Surrogate-model predictions (not first-principles results)

a-Ge0.27Te0.31Se0.42 by ML-r²SCAN+rVV10 (remark: a learned potential made the glass) => E-modulus 16.9 GPa
a-Hf0.28Si0.38Te0.06Se0.28 by ML-r²SCAN+rVV10 (remark: a learned potential made the glass) => E-modulus 65 GPa
Fe0.73Sn0.15Nb0.08C0.04 amorphous alloy by ML-r2SCAN (remark: a learned potential made the glass; the modulus is about 15% above a fully relaxed glass's) => E-modulus 115 GPa
glassy Ta-Bi-Pb-O (cation ratio Ta:Bi:Pb = 53:27:20) by ML-r²SCAN+rVV10 (remark: a learned potential made the glass) => E-modulus 59 GPa
amorphous Ba38Ta27Zn21Sn14 oxide by ML-r²SCAN+rVV10 (remark: a learned potential made the glass) => E-modulus 66 GPa
Fe0.66Co0.09B0.17C0.08 amorphous alloy by ML-r2SCAN (remark: a learned potential made the glass; the modulus is about 15% above a fully relaxed glass's) => E-modulus 183 GPa
amorphous Si50Zr37B13 oxide by ML-r²SCAN+rVV10 (remark: a learned potential made the glass) => E-modulus 73 GPa
amorphous Si96Ca4 oxynitride with 25% N by ML-r²SCAN+rVV10 (remark: a learned potential made the glass) => E-modulus 105 GPa
amorphous Ti65Ni25Hf10 oxynitride with 9% N by ML-r²SCAN+rVV10 (remark: a learned potential made the glass) => E-modulus 133 GPa
a-Hf0.68Ta0.29Sc0.03O2.13 by ML-r²SCAN+rVV10 (remark: a learned potential made the glass) => E-modulus 134 GPa
a-Ti0.56Te0.44O2 by ML-r²SCAN+rVV10 (remark: a learned potential made the glass) => E-modulus 70 GPa
amorphous B48Mo22Sn15Al15 oxide by ML-r²SCAN+rVV10 (remark: a learned potential made the glass) => E-modulus 51.7 GPa